# Machine-learning estimates for possibly hypothetical materials

ML-r2SCAN predicts that Ta5Si3 in contact with ZnS (001) has an interface energy of 1.29 J/m². ML-r2SCAN gives TiNi3 in contact with Si (111) an interface energy of 0.32 J/m². ML-r2SCAN predicts that TiCr2 in contact with F-terminated diamond (100) has an interface energy of -1.66 J/m². ML-r2SCAN predicts that Ti2N on 3C-SiC(001) has an interface energy of 1.66 J/m². ML-r2SCAN gives Ti5Ge3 on InGaAs2(001) an interface energy of 0.27 J/m². ML-r2SCAN predicts that Cr3Si in contact with AlGaAs2 (110) has an interface energy of 2.14 J/m². ML-r2SCAN gives PtAl2 in contact with Si (100), with interfacial In an interface energy of 1.08 J/m². ML-r2SCAN predicts that PdSn4 in contact with InP (100) has an interface energy of 0.59 J/m². ML-r2SCAN gives VPd3 in contact with ZnSe (001) an interface energy of 0.81 J/m². ML-r2SCAN gives Sc5Sn3 in contact with diamond (100) an interface energy of 3.17 J/m². ML-r2SCAN predicts that NbIr in contact with ZnTe (110) has an interface energy of 1.18 J/m². ML-r2SCAN predicts that TaSn2 in contact with GaSb (100) has an interface energy of 0.84 J/m². ML-r2SCAN gives EuSi2 in contact with AlSb (001) an interface energy of 0.12 J/m². ML-r2SCAN gives YC2 on ZnS(001) an interface energy of -1.04 J/m². ML-r2SCAN predicts that Hf5Sn3 in contact with Si (111), with interfacial Ir has an interface energy of -0.24 J/m². ML-r2SCAN predicts that VIr on Si(001), with segregated Y has an interface energy of 0.11 J/m². ML-r2SCAN gives Ni2In3 in contact with In2AsP (110) an interface energy of 0.83 J/m². ML-r2SCAN predicts that Cr3Si in contact with diamond (111) has an interface energy of 4.04 J/m². ML-r2SCAN gives ZrVSi in contact with Ge (111) an interface energy of 0.38 J/m². ML-r2SCAN gives Zr2Ga in contact with β-Ga2O3 (-201) an interface energy of -3.05 J/m². ML-r2SCAN gives Sc5Si3 in contact with c-BN (110) an interface energy of 2.52 J/m². ML-r2SCAN predicts that YGe on CdZnTe2(001) has an interface energy of -0.31 J/m². ML-r2SCAN gives V3Ge in contact with AlN (000-1) an interface energy of 2.39 J/m². ML-r2SCAN gives Y5Si3 in contact with BAs (001) an interface energy of -0.39 J/m². ML-r2SCAN predicts that Ni2Si on ZnO(10-10) has an interface energy of 1.23 J/m². ML-r2SCAN gives Zr5Si3 in contact with diamond (100) an interface energy of 3.67 J/m². ML-r2SCAN gives ZrBi in contact with GaSb (100) an interface energy of 0.30 J/m². ML-r2SCAN predicts that WIr3 in contact with Ge (110) has an interface energy of 1.08 J/m². ML-r2SCAN gives ErPt2 in contact with Ge (100) an interface energy of 0.39 J/m². ML-r2SCAN gives TaPt3 in contact with BeTe (001) an interface energy of 1.21 J/m². ML-r2SCAN gives ErZn12 on ZnO(000-1) an interface energy of -0.24 J/m². ML-r2SCAN gives SrGe in contact with In2AsP (001) an interface energy of -0.47 J/m².